Surrogate-model predictions

According to estimated r2SCAN+rVV10, Li₂O(111)/Ag₂BaS₂(0001) has a W_sep of 0.53 J/m^2.

At the estimated r2SCAN+rVV10 level, TiRe(111)/TaC(100) shows a W_sep of 4.09 J/m^2.

At the estimated r2SCAN+rVV10 level, hexagonal C(0001)/CaO₂H₂(0001) (remark: this method failed a lab check: work of separation) shows a W_sep of 0.3 J/m^2.

At the estimated r2SCAN+rVV10 level, F-43m ZnTe(110) on P63/mmc BN(0001) shows a W_sep of 0.23 J/m^2.

At the estimated r2SCAN+rVV10 level, CaNb₂O₄(100)/CaSe(100) shows a W_sep of 0.69 J/m^2.

At the estimated r2SCAN+rVV10 level, Na(110)/AlGa₃N₄(010) [wurtzite (11-20)] (remark: this method failed a lab check: work of separation) shows a W_sep of 0.96 J/m^2.

According to estimated r2SCAN+rVV10, NiAs(101̄0)/BaCeO₃(001) (remark: this method failed a lab check: work of separation) has a W_sep of 0.89 J/m^2.

According to estimated r2SCAN+rVV10, Cd(0001)/NaO(0001) (remark: this method failed a lab check: work of separation) has a W_sep of 0.4 J/m^2.

According to estimated r2SCAN+rVV10, Ni₂Si(001)/Cu(100) has a W_sep of 3.6 J/m^2.

According to estimated r2SCAN+rVV10, P42/nmc HfO2(100) on F-43m ScNiBi(110) has a W_sep of 1.79 J/m^2.

According to estimated r2SCAN+rVV10, TaN(101̄1) [P6̄2m]/TbMg(110) has a W_sep of 2.74 J/m^2.

According to estimated r2SCAN+rVV10, a film of Ca(111) on CoSi(001) (remark: this method has passed no lab check, and failed one on pairs that react) has a W_sep of 2.57 J/m^2.

According to estimated r2SCAN+rVV10, Na₃Sb(0001)/CaGeN₂(101) has a W_sep of 1.2 J/m^2.

According to estimated r2SCAN+rVV10, TbHg(100)/Cd(0001) has a W_sep of 1.88 J/m^2.

According to estimated r2SCAN+rVV10, MoC(101̄0)/Ti₂N(110) has a W_sep of 5.18 J/m^2.

According to estimated r2SCAN+rVV10, Pm-3m TbHg(111) on F-43m InSb(111)A (remark: this method failed a lab check: work of separation) has a W_sep of 2.04 J/m^2.

At the estimated r2SCAN+rVV10 level, a film of Mo(110) on LaPO₄(010) (remark: this method failed a lab check: a work of adhesion's change between two substrates) shows a W_sep of 1.02 J/m^2.

According to estimated r2SCAN+rVV10, Co₂Al₉(101)/InTe(110) has a W_sep of 1.51 J/m^2.

At the estimated r2SCAN+rVV10 level, Pd(100)/MgAu(110) shows a W_sep of 3.49 J/m^2.

At the estimated r2SCAN+rVV10 level, AlB₂(101̄2)/MgB₂(101̄0) shows a W_sep of 3.35 J/m^2.

At the estimated r2SCAN+rVV10 level, CoSn₂(110)/Li(110) shows a W_sep of 1.89 J/m^2.

According to estimated r2SCAN+rVV10, Ta₄N₅(100)/wurtzite CuI(101̄0) (remark: this method failed a lab check: work of separation) has a W_sep of 1.26 J/m^2.

According to estimated r2SCAN+rVV10, NbPd₃(001)/MgCu₂(110) has a W_sep of 3.49 J/m^2.

At the estimated r2SCAN+rVV10 level, In(101)/SrSn(001) shows a W_sep of 1.08 J/m^2.

According to estimated r2SCAN+rVV10, Y₂BiO₂(103)/TaN(112̄0) [P6̄2m] has a W_sep of 1.65 J/m^2.

At the estimated r2SCAN+rVV10 level, Imm2 Cu2SnTe3(121) on P-6m2 MoP(0001) shows a W_sep of 2.84 J/m^2.

At the estimated r2SCAN+rVV10 level, SrF₂(111)/Pd₃P₂S₈(0001) shows a W_sep of 0.11 J/m^2.

According to estimated r2SCAN+rVV10, SrMg₂Sb₂(101̄1)/CaTe(100) has a W_sep of 0.67 J/m^2.

At the estimated r2SCAN+rVV10 level, Fd-3m ZrW2(100) on F-43m ZnSe(100) (remark: this method failed a lab check: work of separation) shows a W_sep of 3.38 J/m^2.

At the estimated r2SCAN+rVV10 level, Cu(111)/Ta₂Si(112) shows a W_sep of 3.68 J/m^2.

According to estimated r2SCAN+rVV10, Ti₂O₃(0001)/LaMg₃(111) has a W_sep of 1.95 J/m^2.

At the estimated r2SCAN+rVV10 level, NbAu₂(112̄0)/BaSrTi₂O₆(100) [perovskite (110)] (remark: this method failed a lab check: work of separation) shows a W_sep of 1.46 J/m^2.